# Approximate values from a learned model (not calculations)

ML-r²SCAN+U and HSE06 run on BaMn3(P2O7)2 (#14) finished: static dielectric constant = 8.0
ML-hybrid DFT (HSE06) run on LiY2CuSe4 (#26), Cu monovacancy (remark: further charges may be stable) finished: transition level above valence band (+1/0) = 0.05 eV
ML-DFT (r2SCAN) run on Th2Rh3S3O14F7 (#2) finished: formation energy = -2.20 eV/atom
ML-DFT (r2SCAN) run on B3Ir3Ga8 (#71), (011) facet finished: surface energy = 1.12 J/m2
ML-r²SCAN+rVV10 run on Sr6MgAl4Sb6Ir4 (R-3m) finished: shear modulus = 35.5 GPa
ML-hybrid DFT (HSE06) run on InScO3 (#194) finished: estimated band gap = 3.98 eV
ML-DFT (r2SCAN) run on Ca3HfN4 (Pmn21) finished: hole mass = 2.40 m_e
ML-r²SCAN+rVV10 run on Sb (R-3m), dilute Hf solute finished: heat of solution from its element = 0.71 eV
ML-r²SCAN on a learned potential's paths run on Ca8Cr3N8 (#8), N vacancy migration, path: the easiest finished: migration barrier = 1.67 eV
ML-r²SCAN, quasi-harmonic to first order run on Ba2YSn2F11 (#145) finished: mean linear thermal expansion at 300 K by r2SCAN = 20.9 10⁻⁶/K
ML-DFT (r2SCAN) run on ScMn6Ga6 (#191) finished: shear modulus = 70 GPa
ML-hybrid DFT (HSE06) run on Y2AgBi2SbO9 (Cmmm) finished: estimated band gap = 2.87 eV